ML-r2SCAN+D3 predicts that melt-quenched amorphous Te45S43Ga6Se6 (remark: a learned potential made the glass) has a ΔEf of -0.02 eV per atom.
ML-r2SCAN+D3 predicts that melt-quenched amorphous As44S35Se10Si8Ge3 (remark: a learned potential made the glass) has a ΔEf of -0.14 eV per atom.
ML-r2SCAN+D3 predicts that amorphous Ga29Sb5Te44Se22 (remark: a learned potential made the glass) has a ΔEf of -0.27 eV per atom.
ML-r2SCAN meta-GGA gives amorphous Si54La46 oxynitride with 10% N (remark: a learned potential made the glass) a ΔEf of -3.14 eV per atom.
ML-r2SCAN meta-GGA gives melt-quenched amorphous Si0.62Sr0.38O0.86N0.51 (remark: a learned potential made the glass) a ΔEf of -2.38 eV per atom.
ML-r2SCAN+D3 gives melt-quenched amorphous S50Si27Ge23 (remark: a learned potential made the glass) a ΔEf of -0.34 eV per atom.
ML-r2SCAN meta-GGA gives melt-quenched amorphous Al2O3-La2O3-SiO2 (37.4 mol% SiO2 and 22.8 mol% La2O3, balance Al2O3) (remark: a learned potential made the glass) a ΔEf of -3.28 eV per atom.
ML-r2SCAN meta-GGA predicts that melt-quenched amorphous SiO2-Y2O3-SrO (28 mol% SrO and 22 mol% Y2O3, balance SiO2) (remark: a learned potential made the glass) has a ΔEf of -3.37 eV per atom.